# ML estimates for materials that may not exist (not first-principles results)

ML-r²SCAN+rVV10 predicts that Mn2SeO6 (C2/m) (remark: without LO-TO splitting) has a highest phonon wavenumber at q = 0 (without LO–TO splitting) of 749 cm^-1.
ML-DFT (r2SCAN) gives tetragonal MoZn$_3$O$_6$ (No. 113) (remark: without LO-TO splitting) a highest phonon wavenumber at q = 0 (without LO–TO splitting) of 859 cm^-1.